Estimates, from a fitted model

# ML-estimated bandgap [eV]; ML-estimated Hill shear modulus [GPa]; ML-estimated bulk modulus [gigapascals]; ML-estimated formation enthalpy [eV/atom]
Rb0.4Na0.6Ca3RuO6, 1.39 56 108 -2.49
Co0.01W0.99O2, 0.97 109 266 -2.04
ScTl0.95As0.05Se2 (R-3m), 0.96 25.6 46.4 -1.36
Ca3CdFe5O7Sb3, 0.60 40.5 82 -1.64
Be3Eu4O24V6, 2.87 46.3 107 -2.94
La0.42Gd0.58PO4, 7.48 55 125 -3.38
P4Si4W, 1.30 91 123 -0.36
InAgOSe0.3S0.7, 1.50 28.1 74 -0.89
Cs2H18O9Se, 4.58 8.2 16.9 -1.10
Mn0.14Mg0.86SO3, 5.02 31.8 61 -2.09
Sr0.8Zn0.2H2, 3.58 28.4 39.1 -0.49
AgBr6Rb2Tl, 1.56 7.4 20.4 -1.17
AsBr2Ce3S5, 2.30 22.7 45.5 -1.88
I11O5Pr7, 3.98 14.9 27.9 -2.52
CaGa4Se7, 2.75 19.1 40.0 -1.02
BiCl2HPt, 1.39 10.9 33.9 -0.55
LaNi2O4, 0.90 54 152 -2.14
B2Mo3O12, 3.17 25.9 30.2 -2.09
CCdFNaO3, 5.28 24.2 66 -1.91
B2BrO2Se2, 2.62 11.1 17.1 -1.26
Ti0.986Nb0.014O2, 3.22 100 209 -3.26
SnSb1.34Bi0.66Te4, 0.27 18.7 34.4 -0.23
MnTe3P, 1.33 15.0 28.4 -0.26
BaAl2NiO5, 3.16 55 107 -2.88